P63/mmc AgCoO2(10-10) on I4122 CdAs2(100); ML-r2SCAN+rVV10 (remark: this method failed a lab check); work of separation: 0.91 J/m²
hexagonal Na₃Sb(0001) deposited on cubic CdSe(110); ML-r2SCAN+rVV10 (remark: this method failed a lab check); work of separation: 0.64 J/m²
1:2 ordered perovskite Ba₃MgNb₂O₉(0001) deposited on delafossite PtCoO₂(0001); ML-r2SCAN+rVV10 (remark: this method failed a lab check); work of separation: 2.35 J/m²
cubic GaAs(110) deposited on rhombohedral MoS₂(0001); ML-r2SCAN+rVV10 (remark: this method failed a lab check); work of separation: 0.25 J/m²
I4/mmm TaNi2(110) on Cmcm CrB(111); ML-r2SCAN+rVV10 (remark: this method failed a lab check); work of separation: 4.95 J/m²
cubic InSb(100) deposited on tetragonal AlInP₂(100) [zincblende (110)]; ML-r2SCAN+rVV10 (remark: this method failed a lab check); work of separation: 0.81 J/m²
tetragonal Zr₂Ni(110) deposited on hexagonal Sc₅Si₃(101̄0); ML-r2SCAN+rVV10 (remark: this method failed a lab check); work of separation: 3.55 J/m²
monoclinic Lu₂SiO₅(201̄) deposited on rhombohedral RbHoSe₂(101̄4); ML-r2SCAN+rVV10 (remark: this method failed a lab check); work of separation: 0.87 J/m²
bcc Nb(110) deposited on enargite-type Cu₃PSe₄(110); ML-r2SCAN+rVV10 (remark: this method failed a lab check); work of separation: 3.03 J/m²
tetragonal Ta₃B₂(100) deposited on monoclinic CuAl(112̄); ML-r2SCAN+rVV10 (remark: this method failed a lab check); work of separation: 4.23 J/m²
face-centered cubic Ag(110) deposited on α-ThSiO₄(100); ML-r2SCAN+rVV10 (remark: this method failed a lab check); work of separation: 0.79 J/m²
cubic LiCl(100) deposited on zircon-type ZrSiO₄(110); ML-r2SCAN+rVV10 (remark: this method failed a lab check); work of separation: 0.47 J/m²
hexagonal LiO(101̄2) deposited on rhombohedral KLaTe₂(0001); ML-r2SCAN+rVV10 (remark: this method failed a lab check); work of separation: 0.58 J/m²
Pn-3m SiC2N4(110) on P2/c ZnWO4(010); ML-r2SCAN+rVV10 (remark: this method failed a lab check); work of separation: 0.37 J/m²
monoclinic SrAl₄O₇(001) deposited on chalcopyrite CaGeN₂(100); ML-r2SCAN+rVV10 (remark: this method failed a lab check); work of separation: 2.46 J/m²
half-Heusler VFeSb(110) deposited on tetragonal SnO₂(100), lattice match 2; ML-r2SCAN+rVV10 (remark: this method failed a lab check); work of separation: 2.49 J/m²
antiperovskite Ti₃InN(111) deposited on monoclinic Ga₄GeO₈(201̄); ML-r2SCAN+rVV10 (remark: this method failed a lab check); work of separation: 2.29 J/m²
rhombohedral Ca₂AsI(101̄4) deposited on InSe(0001) [P6̄m2]; ML-r2SCAN+rVV10 (remark: this method failed a lab check); work of separation: 0.32 J/m²
orthorhombic TiSi(110) deposited on hexagonal BaAg₅(101̄0); ML-r2SCAN+rVV10 (remark: this method failed a lab check); work of separation: 1.88 J/m²
α-Th(111) deposited on tetragonal ZrSiSe(001); ML-r2SCAN+rVV10 (remark: this method failed a lab check); work of separation: 1.73 J/m²
Fd-3m TiW(100) [bcc (100)] on Pm-3m Sr3BiN(110); ML-r2SCAN+rVV10 (remark: this method failed a lab check); work of separation: 1.17 J/m²
tetragonal NbP(101) deposited on trigonal MgAl₂C₂(0001); ML-r2SCAN+rVV10 (remark: this method failed a lab check); work of separation: 1.76 J/m²
tetragonal Ti₅Se₄(110) deposited on antifluorite Na₂Te(111); ML-r2SCAN+rVV10 (remark: this method failed a lab check); work of separation: 0.41 J/m²
orthorhombic TiGe₂(010) deposited on benitoite-type BaTiSi₃O₉(0001); ML-r2SCAN+rVV10 (remark: this method failed a lab check); work of separation: 1.64 J/m²
hexagonal AuSn(101̄1) deposited on tetragonal Ba₂PbO₄(001); ML-r2SCAN+rVV10 (remark: this method failed a lab check); work of separation: 1.08 J/m²
hexagonal Mg(0001) deposited on orthorhombic As₂SO₆(001); ML-r2SCAN+rVV10 (remark: this method failed a lab check); work of separation: 0.84 J/m²
Fm-3m SrSe(100) on Cmc21 SrBi2Ta2O9(100); ML-r2SCAN+rVV10 (remark: this method failed a lab check); work of separation: 0.95 J/m²
cubic SrTe(100) deposited on cubic K₂Pt(110); ML-r2SCAN+rVV10 (remark: this method failed a lab check); work of separation: 0.52 J/m²
cubic RbCl(100) deposited on rhombohedral GeSb₂Te₄(0001); ML-r2SCAN+rVV10 (remark: this method failed a lab check); work of separation: 0.20 J/m²
L12 ThRh₃(100) deposited on hexagonal WC(101̄0); ML-r2SCAN+rVV10 (remark: this method failed a lab check); work of separation: 5.21 J/m²
cubic Mo₃Ga(100) deposited on perovskite SrBiO₃(011); ML-r2SCAN+rVV10 (remark: this method failed a lab check); work of separation: 3.34 J/m²
B1 KI(110) deposited on trigonal AlPO₄(101̄0); ML-r2SCAN+rVV10 (remark: this method failed a lab check); work of separation: 0.48 J/m²